Machine-learning estimates, not calculations

{"formula": "HfN(100) [Fm-3m]/NbTe2(20-1) [C2/m] interface", "xc": "ML-estimated r2SCAN+rVV10", "work of separation W_sep [J m⁻²]": 1.56}